Surrogate-model predictions

1. wurtzite GaN, complex of Br substituting for N and Li on the Ga sublattice at nearest-neighbour separation: ML-predicted HSE06 complex binding energy, Br_N(+2) + Li_Ga(0) → Br_N–Li_Ga(+2) 1.71 eV
2. bulk hexagonal BN, first-neighbour pair formed by one F atom in place of a host N atom and an interstitial Co atom: estimated HSE06 energy lowering upon pairing, F_N(0) + Co_i(+1) → F_N–Co_i(+1) 1.27 eV